Estimates, from a fitted model

Keep in mind that the ML-estimated static dielectric constant of SrGaSi4N5O3 is 17.8.